Rough figures, taken from calculations and perturbed at random

Q: What does approximate DFT-r2SCAN give for Ga diffusing interstitially in α-quartz SiO$_{2}$ (+3 charge state)?
A: The migration energy along [0 0 1] is 0.33 eV.

Task: estimate the approximate DFT-r2SCAN result for Na diffusing interstitially in zircon-type ZrSiO$_{4}$ (+1 charge state).
Answer: migration energy along [0 0 1] 0.27 eV

Task: estimate the approximate DFT-r2SCAN result for Cr migration by the interstitial mechanism in Si [Fd-3m] (diamond-cubic, charge +1, unpaired electrons: 5).
Answer: energy barrier for three-dimensional migration 0.92 eV

Task: estimate the approximate DFT-HSE06 result for Zr$_\text{Al}$–F$_\text{O}$ in α-Al$_{2}$O$_{3}$.
Answer: association energy (positive means attraction) for neutral pair from neutral constituents 1.59 eV

Q: What does approximate DFT-HSE06 give for Li on Ga's site next to a vacancy of O in β-Ga2O3 [C2/m]?
A: The association energy (positive means attraction) for Li$_\text{Ga}^{-2}$ + V$_\text{O}^{0}$ ⇌ (Li$_\text{Ga}$-V$_\text{O}$)$^{-2}$ is 0.66 eV.

Task: estimate the approximate DFT-HSE06 result for C on N's site next to Ca on Al's site in wurtzite AlN [P63mc].
Answer: association energy (positive means attraction) for C$_\text{N}^{0}$ + Ca$_\text{Al}^{-1}$ ⇌ (C$_\text{N}$-Ca$_\text{Al}$)$^{-1}$ 0.51 eV

Task: estimate the approximate DFT-HSE06 result for Si$_\text{B}$–Si$_\text{B}$ in hexagonal BN.
Answer: (+1/0) donor level above the valence band 2.7 eV

Q: What does approximate DFT-HSE06 give for Y$_\text{La}$–Y$_\text{La}$ in hexagonal La$_{2}$O$_{3}$ [P-3m1]?
A: The association energy (positive means attraction) for neutral pair from neutral constituents is 0.29 eV.

Task: estimate the approximate DFT-HSE06 result for H$_\text{i}$–Y$_\text{Zr}$ in monoclinic ordered Hf$_{0.5}$Zr$_{0.5}$O$_{2}$ [Pc] (alloy with ordered site occupancy).
Answer: association energy (positive means attraction) for neutral pair from neutral constituents 5.33 eV

Q: What does approximate DFT-HSE06 give for Al on Sn's site next to Sb on Sn's site in rutile SnO2 [P42/mnm]?
A: The association energy (positive means attraction) for neutral pair from neutral constituents is 2.33 eV.

Q: What does approximate DFT-HSE06 give for F$_\text{i}$–Nb$_\text{Zr}$ in monoclinic ZrO$_{2}$ [P2$_{1}$/c] (remark: Nb_Zr–F_i can rearrange into a lower defect; the host may rearrange around F_i(0); F_i can rearrange into a lower defect)?
A: The association energy (positive means attraction) for neutral pair from neutral constituents is 2.63 eV.

Q: What does approximate DFT-HSE06 give for Ga$_\text{i}$–In$_\text{Ga}$ in hexagonal GaN (remark: the host may rearrange around In_Ga–Ga_i(-1))?
A: The association energy (positive means attraction) for Fermi level at the conduction band minimum is -0.1 eV.

Q: What does approximate DFT-HSE06 give for W on Mo's site next to a vacancy of S in 2H-MoS2 [P63/mmc]?
A: The acceptor ionization energy (0/-1) is 1.19 eV.

Task: estimate the approximate DFT-HSE06 result for La on Hf's site next to interstitial H in monoclinic HfO2 [P21/c].
Answer: association energy (positive means attraction) for neutral pair from neutral constituents 5.17 eV

Task: estimate the approximate DFT-HSE06 result for V$_\text{C}$–V$_\text{C}$ in 4H-SiC.
Answer: association energy (positive means attraction) for V$_\text{C}^{+2}$ + V$_\text{C}^{+2}$ ⇌ (V$_\text{C}$-V$_\text{C}$)$^{+4}$ -1.44 eV

Task: estimate the approximate DFT-r2SCAN result for Ti diffusing interstitially in rutile GeO$_{2}$ (+4 charge state) (remark: In r2SCAN a form with the displaced host atom further from the guest, or the host further rearranged, lies up to 0.3 eV below the lowest compact form).
Answer: migration energy along [0 0 1] 0.73 eV